Estimates for ideal, clean interfaces

surrogate r2SCAN+rVV10 gives Im-3m Ta(110) on R-3m CaCN2(11-20) (remark: this method failed a lab check: work of separation) a work of separation of 1.2 J m-2.